# Learned estimates of DFT results for real and hypothetical materials (not calculations)

crystal & space group & case & theory & remark & result \\
\hline
MgS0.875Se0.125/Hg0.375Zn0.625Se on Ge(110) & - & - & ML-HSE06 with spin–orbit coupling & this method failed a lab check & valence-band edge of MgS0.875Se0.125 above that of Hg0.375Zn0.625Se -1.72 eV \\
nickel niobate & P21/c & - & ML-r²SCAN+U & - & conduction-band effective mass 2.74 m₀ \\
N4V3W & P2/m & N diffusion via vacancies, path: the easiest & ML-r²SCAN on a learned potential's paths & - & migration barrier 2.92 eV \\
Sc2U2Si23 & P-42m & - & ML-r²SCAN, quasi-harmonic to first order & - & r2SCAN-calculated average linear thermal expansivity at T = 300 K 7.2 ×10⁻⁶ K⁻¹ \\